| formula | symmetry | functional | vibrational free energy (200 K) [meV/atom] |
|---|---|---|---|
| YScTl2Te4 | Pna2_1 | ML-r²SCAN+rVV10 | -29.6 |